Values estimated by a neural network for known or invented materials

Calculations on an In0.125Ga0.875As0.375P0.625/Ga0.6875Al0.3125P heterostructure grown on GaP(001) with ML-HSE06 + spin-orbit coupling (remark: this method failed a lab check) yield a hole barrier from the first layer into the second of 0.57 eV.
With ML-HSE06 + spin-orbit coupling, we obtain for an In0.125Al0.25Ga0.625Sb/In0.0625Ga0.9375As0.3125Sb0.6875 heterostructure grown on GaSb(001) (remark: this method failed a lab check) a hole barrier from the first layer into the second of -0.01 eV.
Calculations on a Ga0.8125Al0.1875As/Al0.375In0.625P heterostructure grown on InP(110) with ML-HSE06 + spin-orbit coupling (remark: this method failed a lab check) yield a hole barrier from the first layer into the second of 0.56 eV.
With ML-HSE06 + spin-orbit coupling, we obtain for an Al0.875Ga0.125As0.25Sb0.75/AlSb0.5As0.5 heterostructure grown on InP(001) (remark: this method failed a lab check) a hole barrier from the first layer into the second of 0.36 eV.
With ML-HSE06 + spin-orbit coupling, we obtain for a CdTe0.25Se0.75/Mg0.6875Zn0.3125Te heterostructure grown on MgSe0.1875Te0.8125(110) (remark: this method failed a lab check) a hole barrier from the first layer into the second of 0.06 eV.
With ML-HSE06 + spin-orbit coupling, we obtain for CdTe/Hg0.375Cd0.625S0.25Te0.75 on CdTe(110) (remark: this method failed a lab check) a hole barrier from the first layer into the second of -0.11 eV.
Calculations on InN/Al0.0625Ga0.9375N on ZnO(0001) with ML-HSE06 + spin-orbit coupling (remark: this method failed a lab check) yield a hole barrier from the first layer into the second of 0.77 eV.
With ML-HSE06 + spin-orbit coupling, we obtain for Al0.3125Ga0.6875As0.75Sb0.25/Zn0.5Cd0.5Se on InP(001) (remark: this method failed a lab check) a hole barrier from the first layer into the second of 1.05 eV.
With ML-HSE06 + spin-orbit coupling, we obtain for an AlSb0.375As0.625/Ga0.3125In0.6875As heterostructure grown on InP(001) (remark: this method failed a lab check) a hole barrier from the first layer into the second of -0.13 eV.
Calculations on a Hg0.375Cd0.125Mg0.5Te/Mg0.6875Cd0.3125Te heterostructure grown on CdTe(001) with ML-HSE06 + spin-orbit coupling (remark: this method failed a lab check) yield a hole barrier from the first layer into the second of 0.33 eV.
Calculations on In0.125Ga0.875Sb/Al0.5Ga0.5As0.8125Sb0.1875 on GaAs0.0625Sb0.9375(001) with ML-HSE06 + spin-orbit coupling (remark: this method failed a lab check) yield a hole barrier from the first layer into the second of 0.49 eV.
With ML-HSE06 + spin-orbit coupling, we obtain for a Ga0.75In0.25As/InAs heterostructure grown on InP0.3125Sb0.6875(001) (remark: this method failed a lab check) a hole barrier from the first layer into the second of 0.27 eV.
With ML-HSE06 + spin-orbit coupling, we obtain for a Ga0.625Al0.375As/ZnTe0.0625Se0.9375 heterostructure grown on Ge(110) (remark: this method failed a lab check) a hole barrier from the first layer into the second of 0.65 eV.
With ML-HSE06 + spin-orbit coupling, we obtain for a Cd0.5625Hg0.4375Te/Zn0.1875Cd0.8125Se0.25Te0.75 heterostructure grown on Zn0.125Cd0.875Te(001) (remark: this method failed a lab check) a hole barrier from the first layer into the second of 0.27 eV.
With ML-HSE06 + spin-orbit coupling, we obtain for a Ga0.8125In0.1875As/AlP heterostructure grown on AlAs0.375P0.625(001) (remark: this method failed a lab check) a hole barrier from the first layer into the second of 1.24 eV.
Calculations on an Al0.9375Ga0.0625As0.9375Sb0.0625/AlP0.125As0.875 heterostructure grown on GaAs(110) with ML-HSE06 + spin-orbit coupling (remark: this method failed a lab check) yield a hole barrier from the first layer into the second of 0.26 eV.
With ML-HSE06 + spin-orbit coupling, we obtain for a GaSb/In0.1875Al0.8125As0.1875Sb0.8125 heterostructure grown on In0.875Al0.125As(001) (remark: this method failed a lab check) a hole barrier from the first layer into the second of 0.44 eV.
With ML-HSE06 + spin-orbit coupling, we obtain for an In0.625Ga0.375As0.1875P0.8125/AlP heterostructure grown on InP(110) (remark: this method failed a lab check) a hole barrier from the first layer into the second of 0.38 eV.
With ML-HSE06 + spin-orbit coupling, we obtain for a Ge/Ge0.4375Si0.5625 heterostructure grown on InP(001) (remark: this method failed a lab check) a hole barrier from the first layer into the second of 0.31 eV.
With ML-HSE06 + spin-orbit coupling, we obtain for an In0.375Al0.125Ga0.5As0.375Sb0.625/AlSb0.875As0.125 heterostructure grown on GaSb(001) (remark: this method failed a lab check) a hole barrier from the first layer into the second of 0.29 eV.
With ML-HSE06 + spin-orbit coupling, we obtain for a Cd0.375Zn0.625Se/Mg0.25Zn0.75Se heterostructure grown on Zn0.625Cd0.375Se(001) (remark: this method failed a lab check) a hole barrier from the first layer into the second of 0.17 eV.
With ML-HSE06 + spin-orbit coupling, we obtain for an Al0.6875In0.3125P/Al0.625In0.375As heterostructure grown on GaAs(001) (remark: this method failed a lab check) a hole barrier from the first layer into the second of -0.62 eV.
With ML-HSE06 + spin-orbit coupling, we obtain for a Ga0.1875In0.8125As/Ga0.0625In0.9375As heterostructure grown on GaSb(001) (remark: this method failed a lab check) a hole barrier from the first layer into the second of 0.04 eV.
With ML-HSE06 + spin-orbit coupling, we obtain for AlAs0.875Sb0.125/Ge0.875Sn0.125 on ZnSe0.75Te0.25(110) (remark: this method failed a lab check) a hole barrier from the first layer into the second of -1.16 eV.
With ML-HSE06 + spin-orbit coupling, we obtain for an AlP0.25As0.75/AlP0.75As0.25 heterostructure grown on GaAs(001) (remark: this method failed a lab check) a hole barrier from the first layer into the second of 0.15 eV.
With ML-HSE06 + spin-orbit coupling, we obtain for a GaP0.1875As0.8125/Ga0.125Al0.875As heterostructure grown on InP(001) (remark: this method failed a lab check) a hole barrier from the first layer into the second of 0.48 eV.
With ML-HSE06 + spin-orbit coupling, we obtain for an In0.4375Ga0.5625As0.9375Sb0.0625/In0.6875Al0.3125As0.25P0.75 heterostructure grown on InP(001) (remark: this method failed a lab check) a hole barrier from the first layer into the second of 0.50 eV.
Calculations on Ge/In0.125Ga0.875As0.6875Sb0.3125 on Ge(110) with ML-HSE06 + spin-orbit coupling (remark: this method failed a lab check) yield a hole barrier from the first layer into the second of 0.04 eV.
Calculations on an Al0.625Ga0.375As0.3125P0.6875/In0.1875Ga0.8125As0.75Sb0.25 heterostructure grown on InP(001) with ML-HSE06 + spin-orbit coupling (remark: this method failed a lab check) yield a hole barrier from the first layer into the second of -0.58 eV.
Calculations on Si0.71875Ge0.21875Sn0.0625/GaAs on Si0.75Ge0.25(001) with ML-HSE06 + spin-orbit coupling (remark: this method failed a lab check) yield a hole barrier from the first layer into the second of -0.03 eV.
Calculations on In0.6875Ga0.3125As/ZnS0.25Se0.75 on In0.25Ga0.75As(001) with ML-HSE06 + spin-orbit coupling (remark: this method failed a lab check) yield a hole barrier from the first layer into the second of 1.01 eV.
With ML-HSE06 + spin-orbit coupling, we obtain for a Ga0.125Al0.875Sb/Cd0.8125Hg0.1875S heterostructure grown on In0.25Al0.75As(001) (remark: this method failed a lab check) a hole barrier from the first layer into the second of 1.78 eV.